BaP2TeS8 (P4/m); ML-r²SCAN; formation energy -0.57 eV/atom
AlSb (aluminium antimonide), Te at the Sb position, in the growth environment that most promotes this defect; ML-r2SCAN+rVV10 with HSE06 band edges (remark: further charges may be stable); formation energy with Fermi level in mid gap 0.45 eV
K2Zn2S3 (P43212), absolute temperature 300 K; ML-r²SCAN; isotopically pure lattice thermal conductivity 1.41 W/(m K)
Mo5C6 (Cmmm), (201) surface; an ML model of the study of adsorption in HSE06+D4 (starting from r2SCAN's structures); adsorption energy of H by HSE06+D4 -0.62 eV
Sn5(PO4)6 (R3); ML-r²SCAN; electronic permittivity by r2SCAN 2.91
(0001) YMgAuO3 surface (P3); ML-r2SCAN+rVV10; surface energy 1.22 J/m2
SrHfO3/BiScO3 on SrZr0.5Ti0.5O3(001); an ML model of a dielectric-dependent hybrid + SOC (remark: this method failed a lab check); hole barrier from the first layer into the second -1.32 eV
Co12Cu3Ag7S29 (F-43m); ML-r²SCAN; shear modulus 30.4 GPa
a-Y–Si–Ta–O (18.5 at.% Y, 12.1 at.% Si, 5 at.% Ta and 64.4 at.% O); an ML model of a learned potential; density 4.79 g/cm³
TlMnSnBr5 (C2/c), (20-1) surface, from the bulk band edges; ML-HSE; ionization potential 6.38 eV
Cs3Mg3AlSe6 (Pm); ML-r2SCAN+rVV10 (remark: without LO-TO splitting); highest zone-center phonon 417 cm-1
ZrTe5 (010) (Cmcm)/Au2O3 (010) (Fdd2); ML-r2SCAN+rVV10 (remark: this method failed a lab check); work of separation 1.23 J/m²